Machine-learning estimates, not calculations

| compound | space group | system | theory | remark | result |
|---|---|---|---|---|---|
| silicon | - | interstitial hydrogen beside fluorine in place of one silicon atom | estimated HSE06 | - | charge-neutral pair binding energy 2.74 eV |
| Y3Al5O12 | Ia-3d | mobile interstitial Cu carrying total charge 0, garnet | ML-predicted HSE06 | - | migration barrier 0.3 eV |
| bulk 2H-MoS2 | - | W_Mo-W_Mo pair | ML-HSE06 | - | neutral binding energy -0.17 eV |
| rutile TiO2 | - | Fe on Ti's site next to Mn on Ti's site | estimated HSE06 | shallow levels aren't counted | -2/-3 thermodynamic level below the CBM 0.17 eV |
| rutile SnO2 | - | Al on Sn's site next to C on O's site | surrogate HSE06 | shallow levels aren't counted | E_C − ε(+3/+1) 0.81 eV |
| wurtzite GaN | P63mc | Ge on Ga's site next to Mn on Ga's site | ML-estimated HSE06 | - | binding energy of the complex formed via Ge_Ga(+1) + Mn_Ga(+1) → Ge_Ga–Mn_Ga(+2) -0.35 eV |
| 4H-SiC | - | nearest-neighbour pair of the Ti-on-Si substitution and Na at an interstitial site | surrogate HSE06 | - | binding energy for Ti_Si(0) + Na_i(+1) → Ti_Si–Na_i(+1) 0.35 eV |
| polar orthorhombic HfO2 | Pca21 | N_i defect and Y at a site normally held by Hf on neighbouring sites | ML-estimated HSE06 | shallow levels aren't counted | position of the +2/+1 level above the VBM 1.39 eV |
| monoclinic Ga2O3 | - | Mg_Ga substitution paired with Sb in place of one Ga atom | surrogate HSE06 | - | binding energy (attraction positive) for Mg_Ga(-1) + Sb_Ga(+2) → Mg_Ga–Sb_Ga(+1) 0.91 eV |
| BeO | - | +1 state of mobile interstitial Ta, wurtzite | ML-predicted HSE06 | - | diffusion barrier 1.55 eV |
| bixbyite Y2O3 | - | Al on Y's site next to Sc on Y's site | ML-estimated HSE06 | shallow levels aren't counted | -1/-2 charge-state transition energy above the VBM 5.44 eV |
| GaSb | F-43m | interstitially diffusing Pd [+2], zinc-blende | surrogate HSE06 | - | migration barrier 0.59 eV |